A machine-learned model estimated all of the following values to approximate the stated functional; they are not calculations or measurements. Some random noise has been added.

At the ML-estimated r2SCAN level, the segregation energy (dopant energy at the best interface site minus that inside the semiconductor) for one Mn atom in an interstitial position at the junction of V3B2 and Si(111) (remark: an idealized interface) is about -3.4 eV.
Within ML-estimated r2SCAN, the segregation energy (final minus initial energy as the dopant leaves the semiconductor interior for the best interface site) for a single Sb atom replacing Si at the plane of contact between LaGe (relaxed from COD 7222537) and Si(111) (remark: an idealized interface) comes to about -1.8 eV.
Question: For one Ti atom in an interstitial position at the buried interface of Ta2Co-covered Si(001) (remark: an idealized interface), what is the interface segregation energy (referenced to the dopant inside the semiconductor, negative if the best interface site attracts it) in ML-estimated r2SCAN? Answer: -1.94 eV.
The ML-estimated r2SCAN value of the bulk-to-interface transfer energy (dopant energy at the best interface site minus that in the semiconductor) for the Cu/Si(111) heterointerface hosting a single Be atom replacing Si (remark: an idealized interface) is -2.20 eV.
If ML-estimated r2SCAN is used for Sn occupying one Ge site at the junction of VGe2 (CrSi2 type) and Ge(110) (remark: an idealized interface), the resulting energy of segregation (dopant at the optimal interface site minus dopant in the semiconductor) is -0.5 eV.
If ML-estimated r2SCAN is used for Li at an interstitial site at the interface between SrSi and Ge(001) (remark: an idealized interface), the resulting best-site segregation energy is -0.55 eV.
According to ML-estimated r2SCAN, the segregation energy (energy change on moving the dopant from inside the semiconductor to its most stable interface site) for the Fe_i defect at an interface site in the RhGa/Si(001) stack (remark: an idealized interface) equals -2.18 eV.
For Si on the Ge sublattice at the interface that Ge(110) forms with NiB (relaxed from COD 9008947) (remark: an idealized interface), the segregation energy (minimum dopant energy over interface sites minus its energy within the semiconductor) expected from ML-estimated r2SCAN is -0.4 eV.
We consider an extra F atom between lattice sites in the interfacial region of amorphous La2O3/Si(001) (remark: an idealized interface; a learned potential made the glass), for which the ML-estimated r2SCAN energy of segregation (dopant at the optimal interface site minus dopant in the semiconductor) is -2.1 eV.
This section concerns a substitutional Al atom at the Si(110) face beneath a layer of NbPt2 (relaxed from COD 1523673) (remark: an idealized interface), whose dopant segregation energy in ML-estimated r2SCAN is -2.1 eV.
Our ML-estimated r2SCAN estimate of the interfacial segregation energy for one Fe atom in an interstitial position sitting between the GdSi film and the SiGe(001) surface (remark: an idealized interface) is -3.7 eV.
Our ML-estimated r2SCAN estimate of the best-site segregation energy (interface minus semiconductor interior) for an interface between amorphous TiO2 and Ge(001) containing N on a host lattice site (remark: an idealized interface; a learned potential made the glass) is -1.1 eV.
Using ML-estimated r2SCAN, we find that the segregation energy (best interface site versus semiconductor bulk, negative values favour pile-up) for the Na interstitial at an interface site in the PdTe (relaxed from COD 1538227)/Si(111) stack (remark: an idealized interface) is -2.29 eV.
The ML-estimated r2SCAN prediction for the interface segregation energy (referenced to the dopant inside the semiconductor, negative if the best interface site attracts it) of F at an interstitial site sitting between the alpha-FeSi2 film and the Si(001) surface (remark: an idealized interface) is about -2.6 eV.
The ML-estimated r2SCAN result for the segregation energy (negative when the best interface site is more stable than a site inside the semiconductor) of the Ge-on-Si substitution sitting between the YZn3 film and the Si(110) surface (remark: an idealized interface) is about -0.1 eV.
[ML-estimated r2SCAN] The dopant segregation energy for a single Se atom replacing Si at the boundary between Si(001) and a film of Zn (remark: an idealized interface) is -2.02 eV.
For a single In atom replacing Ge in the interfacial region of TiSi2/Ge(111) (remark: an idealized interface), the ML-estimated r2SCAN segregation energy (dopant energy at the best interface site minus that inside the semiconductor) is -0.87 eV.
